Estimates, from a fitted model

For each compound: ML-estimated ionization energy [eV]; ML-estimated volume per atom [Å³]; ML-estimated bulk modulus [GPa]; ML-estimated heat conductivity [W/(m K)]
Sn₅Sr₄K₅H₄S₁₇N | 6.0 24.9 24.9 0.75
Zn₀.₃₉Sn₁.₆₁N₂ | 5.3 14.24 121 10.2
HfTe₁.₆Se₀.₄ | 5.3 28.8 33.0 2.32
AlSe | 5.9 24.3 30.1 14.3
Cs₂KCuF₅.₄Ta₀.₆ | 3.4 19.34 33.6 0.66
PtPS3 | 6.5 21.7 22.6 5.5
CdBr0.4Cl1.6 | 8.7 25.7 23.2 1.41
Zn₀.₈₃Sn₁.₁₇N₂ | 5.8 13.55 135 20.2